All values below are estimates from a machine-learned model of what the named method would give, not calculations or measurements. Some random noise has been added.

Next is the Co-on-Ge substitution adjacent to the Na-on-Si substitution in SiGe, ordered as zinc blende (the real alloy is random), where ML-HSE06 puts the complex binding energy (sum of the two neutral formation energies minus that of the neutral pair) at about 1.2 eV.
For SiGe with the Al_i defect sitting right next to Ni on the Si sublattice (remark: all defects neutral), the defect-defect binding energy at the ML-HSE06 level of theory is 2.4 eV.
In ML-HSE06, the binding energy (energy released when two neutral defects form a neutral pair) associated with SiGe with Bi occupying one Ge site sitting right next to the Ge monovacancy is 1.94 eV.
System: substitutional Pd on the Ge site with O at an interstitial site as its nearest neighbour in SiGe (F-43m); functional: ML-HSE06; binding energy (neutral pair relative to its separate neutral parts, positive if bound): 0.3 eV.
Entry for Hf at a site normally held by Si paired with Pt at a site normally held by Si at nearest-neighbour distance in SiGe, ordered as zinc blende (the real alloy is random): ML-HSE06 pair stabilization energy (energy saved by combining two neutral defects into a neutral complex) = 0.8 eV.
